crystal	case	theory	remark	result
tetragonal neodymium niobate	vacant Nb site	ML-r2SCAN with HSE06 band edges	further charges may be stable; 4f levels left out	(0/-) thermodynamic transition level above the valence band edge 2.37 eV
amorphous SiO2/HfO2 with a mixed-oxide dipole layer (75% Cs, 25% Nb)	-	ML-DFT-r2SCAN	a learned potential made the glass; this method failed a lab check; the HfO2 is largely crystalline	threshold voltage shift -1.732 V